A fitted model's guesses for possibly hypothetical materials (not first-principles results)

Calculations on NaSr5AlSe5 (Amm2) with ML-r2SCAN yield a formation energy of -1.87 eV atom⁻¹.
Calculations on CoPd₂HfO₆ (C2/m) with ML-r2SCAN+U yield a formation energy of -1.65 eV atom⁻¹.